Machine-learned estimates follow: all values approximate what the named method would give, and none is a calculation or measurement. Some random noise has been added.

When Mg on the Ge sublattice sitting between the Mo3Si (A15) film and the Ge(001) surface (remark: an idealized interface) is treated with surrogate r2SCAN, the segregation energy (negative when the best interface site is more stable than a site inside the semiconductor) is -1.5 eV.
Result for a single vanadium interstitial and one N atom in an interstitial position on neighbouring sites in zinc-blende ZnS, surrogate HSE06 level, binding energy (energy released when two neutral defects form a neutral pair): 5.2 eV.
Using surrogate r2SCAN, we find that the film-substrate work of separation (including relaxation, with the impurity remaining on the surface where it is more stable) for a film of TiN(001) on TaN(11-20) (ε-TaN structure) with 5.1 H atoms per square nanometre at the interface (remark: not checked against measurements) is about 0.2 J/m².
Checked the surrogate r2SCAN relaxed film-substrate work of separation for the W(110)/X2 oxyorthosilicate-type Y2SiO5(-111) boundary decorated with Al at 10.6 atoms per nm² (remark: not checked against measurements) and got 1.4 J/m².
With surrogate HSE06, the defect-pair binding energy (all species neutral, positive for attraction) for a complex of an extra Ni atom between lattice sites and the Ta-on-Si substitution at nearest-neighbour separation in Si (Fd-3m) is 2.64 eV.
The defect-defect binding energy for interstitial Mn and the Ru interstitial in adjacent positions in the bulk 2H-WSe2 lattice (remark: all defects neutral), according to surrogate HSE06, is 1.5 eV.
In this work, the relaxed work of separation for the CuAu(101)/Ti-ended aluminium diboride-type TiB2(0001) boundary decorated with 6.3e14 S atoms per square centimetre (remark: this method has passed no lab check, and failed one on pairs that react) at the surrogate r2SCAN+rVV10 level is about 0.9 J/m².
Based on surrogate r2SCAN, the interfacial segregation energy (energy at the preferred interface site, taking the semiconductor interior as zero) for Cu at an interstitial site at the interface between Pt and Si(111) (remark: an idealized interface) is estimated at -1.8 eV.
Evaluating the bulk-to-interface transfer energy (dopant energy at the best interface site minus that in the semiconductor) for the Mg/Si(110) heterointerface hosting a substitutional B atom (remark: an idealized interface) with surrogate r2SCAN gives -0.5 eV.
The surrogate HSE06 result for the pair binding energy (neutral charge states, negative if unbound) of the F_O substitutional defect next to an extra C atom between lattice sites in anatase TiO2 is about 1.2 eV.
What does surrogate r2SCAN+rVV10 give for the impurity-modified work of separation of a layer of Cu(001) on a substrate of ζ-Fe2N-type W2C(111) with an amount of H equivalent to 0.50 ML sandwiched between them (remark: this method has passed no lab check, and failed one on pairs that react)? about 2.6 J/m².
Surrogate r2SCAN | the YPd3/Si(001) heterointerface hosting one N atom in an interstitial position (remark: an idealized interface) | minimum segregation energy (interface minus semiconductor interior, at the most favourable site) | -2.34 eV
We consider one Fe atom in place of a host Si atom adjacent to a single Nb atom replacing Si in SiGe, ordered as zinc blende (the real alloy is random), for which the surrogate HSE06 pair binding strength (energy by which the neutral pair lies below its separate neutral constituents) is about 1.31 eV.
The entry for the Y-on-Ce substitution directly beside the Pd-on-Ce substitution in CeO2 records the surrogate HSE06 association energy (energy released on pairing, with all species neutral) as 0.6 eV.
Method: surrogate r2SCAN; property: segregation energy (energy change on moving the dopant from inside the semiconductor to its most stable interface site); structure: an extra Na atom between lattice sites in the interfacial region of Hf3Si2 (U3Si2 type)/Si(111) (remark: an idealized interface); value: -0.4 eV.
Modelling Si on the Ga sublattice and substitutional H on the P site on neighbouring sites in GaP (remark: all defects neutral) with surrogate HSE06, one finds that the defect-defect binding energy is 1.1 eV.
Within the surrogate HSE06 approximation, the interstitial trapping energy for the Zn interstitial attached to the vacancy-centred Bi4V cluster in germanium (remark: all defects neutral) takes the value 1.8 eV.
